ML-HSE06 gives GdLu2Al5O12 in C2 a predicted band gap of 6.24 eV.
ML-GW (G₀W₀@r2SCAN) gives AuGeNbO₅ in Pca2₁ a predicted band gap of 2.55 eV.